Surrogate-model predictions

Task: estimate the ML-estimated r2SCAN+rVV10 result for a film of Pt(111) on TiSb2(110).
Answer: work per unit area to separate the interface into two free surfaces 3.77 J m⁻²

Q: What does ML-estimated r2SCAN+rVV10 give for a K(110) coating on SrF2(111) (remark: this method failed a lab check: a work of adhesion's change between two substrates)?
A: The reversible work per unit area to separate the interface into two free surfaces is 0.28 J m⁻².

Q: What does ML-estimated r2SCAN+rVV10 give for a film of Mo2C(010) on AgGaSe2(101) (remark: this method failed a lab check: work of separation)?
A: The work per unit area to separate the interface into two free surfaces is 2.15 J m⁻².

Task: estimate the ML-estimated r2SCAN+rVV10 result for P63/mmc Ta2GaC(0001) on I41/amd Sn(100).
Answer: work per unit area to separate the interface into two free surfaces 3.22 J m⁻²

Task: estimate the ML-estimated r2SCAN+rVV10 result for P-3m1 PtSe2(0001) on Pa-3 PdSb2(110).
Answer: work per unit area to separate the interface into two free surfaces 0.7 J m⁻²

Task: estimate the ML-estimated r2SCAN+rVV10 result for a film of TmAu(111) on bcc W(111).
Answer: work per unit area to separate the interface into two free surfaces 3.39 J m⁻²

Q: What does ML-estimated r2SCAN+rVV10 give for a film of NbAu2(11-20) on Mo5Si3(110)?
A: The work per unit area to separate the interface into two free surfaces is 3.9 J m⁻².

Q: What does ML-estimated r2SCAN+rVV10 give for Pm-3m HfRu(100) on Pnma Bi2S3(100) (remark: this method failed a lab check: work of separation)?
A: The work per unit area to separate the interface into two free surfaces is 2.93 J m⁻².

Q: What does ML-estimated r2SCAN+rVV10 give for a film of AcH2(111) on LiPd(10-10)?
A: The work per unit area to separate the interface into two free surfaces is 2.28 J m⁻².

Task: estimate the ML-estimated r2SCAN+rVV10 result for Fm-3m Ag(111) on P21/c MoO2(010).
Answer: work per unit area to separate the interface into two free surfaces 0.83 J m⁻²

Q: What does ML-estimated r2SCAN+rVV10 give for a film of Sb2TeSe2(0001) on Ba2ZnAs2(010)?
A: The work per unit area to separate the interface into two free surfaces is 0.52 J m⁻².

Q: What does ML-estimated r2SCAN+rVV10 give for Pnma K2SO4(100) on P-3m1 Ba5Nb4O15(0001)?
A: The work per unit area to separate the interface into two free surfaces is 0.81 J m⁻².

Task: estimate the ML-estimated r2SCAN+rVV10 result for a film of TbMg(111) on cubic LaAlO3(110) (remark: this method failed a lab check: work of separation).
Answer: work per unit area to separate the interface into two free surfaces 1.66 J m⁻²

Task: estimate the ML-estimated r2SCAN+rVV10 result for a film of HgIn(01-12) on K2PtS2(001) (remark: this method failed a lab check: work of separation).
Answer: work per unit area to separate the interface into two free surfaces 0.42 J m⁻²

Q: What does ML-estimated r2SCAN+rVV10 give for a film of Sr3BiN(100) on KI(100)?
A: The work per unit area to separate the interface into two free surfaces is 0.49 J m⁻².

Q: What does ML-estimated r2SCAN+rVV10 give for a film of tetragonal MoO2(100) on NaF(100) (remark: this method failed a lab check: work of separation)?
A: The work per unit area to separate the interface into two free surfaces is 0.25 J m⁻².

Task: estimate the ML-estimated r2SCAN+rVV10 result for I-4 Ni3P(110) on R-3m KHoS2(10-14) (remark: this method failed a lab check: work of separation).
Answer: work per unit area to separate the interface into two free surfaces 1.08 J m⁻²

Q: What does ML-estimated r2SCAN+rVV10 give for a film of VTc(110) on TiO(001)?
A: The work per unit area to separate the interface into two free surfaces is 3.66 J m⁻².

Q: What does ML-estimated r2SCAN+rVV10 give for a film of InI(010) on SiO2(100) [I-42d]?
A: The work per unit area to separate the interface into two free surfaces is 1.08 J m⁻².

Task: estimate the ML-estimated r2SCAN+rVV10 result for a film of SmRh(111) on PtSe2(0001).
Answer: work per unit area to separate the interface into two free surfaces 2.04 J m⁻²

Q: What does ML-estimated r2SCAN+rVV10 give for a film of LuRh2(111) on PdCu3(100)?
A: The work per unit area to separate the interface into two free surfaces is 3.7 J m⁻².

Q: What does ML-estimated r2SCAN+rVV10 give for a film of fcc Co(110) on Ir3Ge7(110)?
A: The work per unit area to separate the interface into two free surfaces is 3.34 J m⁻².

Q: What does ML-estimated r2SCAN+rVV10 give for a film of BaPd(010) on TiGa3(101)?
A: The work per unit area to separate the interface into two free surfaces is 1.61 J m⁻².

Task: estimate the ML-estimated r2SCAN+rVV10 result for a film of LiPd(0001) on ZrSi(001).
Answer: work per unit area to separate the interface into two free surfaces 3.39 J m⁻²

Task: estimate the ML-estimated r2SCAN+rVV10 result for a film of ThOTe(001) on Co3O4(100).
Answer: work per unit area to separate the interface into two free surfaces 1.8 J m⁻²

Task: estimate the ML-estimated r2SCAN+rVV10 result for P-3m1 Ge2Sb2Te5(0001) on P42/ncm AuI(001).
Answer: work per unit area to separate the interface into two free surfaces 0.22 J m⁻²

Task: estimate the ML-estimated r2SCAN+rVV10 result for a film of ZnSnSb2(100) on CuScS2(11-20).
Answer: work per unit area to separate the interface into two free surfaces 0.58 J m⁻²

Task: estimate the ML-estimated r2SCAN+rVV10 result for a film of Pt(110) on GaSb(100) (remark: this method failed a lab check: work of separation).
Answer: work per unit area to separate the interface into two free surfaces 3.26 J m⁻²

Q: What does ML-estimated r2SCAN+rVV10 give for C2/m NbTe2(10-1) on R-3c ZnCO3(10-14) (remark: this method failed a lab check: work of separation)?
A: The work per unit area to separate the interface into two free surfaces is 0.25 J m⁻².

Q: What does ML-estimated r2SCAN+rVV10 give for a film of Ta2N(0001) on hexagonal MoS2(0001) (remark: this method failed a lab check: work of separation)?
A: The work per unit area to separate the interface into two free surfaces is 2.8 J m⁻².

Task: estimate the ML-estimated r2SCAN+rVV10 result for a film of ZrB12(110) on Ag(111).
Answer: work per unit area to separate the interface into two free surfaces 2.19 J m⁻²

Task: estimate the ML-estimated r2SCAN+rVV10 result for a film of TiAl(110) on HfN(100).
Answer: work per unit area to separate the interface into two free surfaces 2.18 J m⁻²